A fitted model's guesses for known or invented materials (not simulated directly):

| Compound | Space group | System | Functional | Remark | Result |
|---|---|---|---|---|---|
| Be2HgZnSe4 | I-42m | Bi on Se's site, in the growth that favours it most | ML-r2SCAN+rVV10 with HSE06 band edges | further charges may be stable | defect formation enthalpy with the Fermi energy at midgap 2.5 eV |
| Bi₂CuScS₅ | Cmc2₁ | interstitial Sc (Scᵢ), in the growth that favours it most | ML-r2SCAN+rVV10 with HSE06 band edges | further charges may be stable | defect formation enthalpy with the Fermi energy at midgap 2.1 eV |
| BeZnSi₂As₄ | I4̄ | Be-on-Si antisite (BeSi), in the growth that favours it most | ML-r2SCAN with HSE06 band edges | further charges may be stable | defect formation enthalpy with the Fermi energy at midgap 0.1 eV |
| BaLa₂O₄ | Fd3̄m | C-on-O substitution (CO), in the growth that favours it most | ML-r2SCAN with HSE06 band edges | further charges may be stable | defect formation enthalpy with the Fermi energy at midgap 3.3 eV |
| LiBeSnPN4 | I-4 | interstitial Si | an ML model of the study of a defect (r2SCAN, against HSE06's band edges) | further charges may be stable | defect formation energy for a midgap Fermi level, minimized over the allowed atomic chemical potentials 6.7 eV |
| ordered MgSe₀.₅S₀.₅ | R3m | S-on-Se antisite (SSe), in the growth that favours it most | ML-r2SCAN with HSE06 band edges | further charges may be stable | defect formation enthalpy with the Fermi energy at midgap 0.0 eV |
| ordered ZnSe₀.₇₅Te₀.₂₅ | R3m | H interstitial (Hᵢ) | an ML model of the study of a defect (r2SCAN, against HSE06's band edges) | further charges may be stable | defect formation energy for a midgap Fermi level, minimized over the allowed atomic chemical potentials 2.1 eV |
| ThSiO4 | I41/a | O vacancy, in the growth that favours it most | ML-r2SCAN with HSE06 band edges | further charges may be stable | defect formation enthalpy with the Fermi energy at midgap 0.8 eV |